Properties predicted by machine learning for real and hypothetical materials (not calculations)

Ba2BiNbO6 [P21/c], at 300 K by ML-DFT (r2SCAN) -> median lifetime of heat-carrying phonons 1.12 ps
RhCuSr2O6 [C2/m] by ML-DFT (r2SCAN) -> estimated volume deformation potential of the minimum direct band gap 0.15 eV